Calculated results with some random noise added

With approximate HSE06 hybrid DFT, we obtain for a Hf substitutional on Al (Hf_Al) in alpha-aluminum oxide (space group R-3c) (remark: some electrons of Hf_Al(-2) may be the host's own) a (−1/−2) thermodynamic transition level above the valence band edge of 7.65 eV.